Estimates, from a fitted model

The reference value for the ML-estimated lattice constant a of As3Na (I4/mcm) is 7.05 Å.

This thesis concerns NiInDy4 (No. 216), which has an ML-estimated lattice parameter a of 1.229 nm.

AgCl0.55F0.45 [No. 225] has an ML-estimated lattice parameter of 6.45 Angstrom.